Q: What does ML-r2SCAN give for monoclinic Ba₆TiRu₂O₁₂ (barium titanium ruthenium oxide) [C2/m, #12]?
A: The gap to the next-higher conduction band in the same spin channel is 0.02 eV.

Task: estimate the ML-r2SCAN+U result for h-YbMnO₃.
Answer: gap to the next-higher conduction band in the same spin channel 0.00 eV

Task: estimate the ML-r2SCAN+U+rVV10 result for trigonal V₂PdO₆ (vanadium palladium oxide) [P3̄1m, #162].
Answer: gap to the next-higher conduction band in the same spin channel 0.04 eV

Q: What does ML-r2SCAN give for monoclinic Sr₂BiRuO₆ (strontium bismuth ruthenium oxide) [P2₁/c, #14]?
A: The gap to the next-higher conduction band in the same spin channel is 0.03 eV.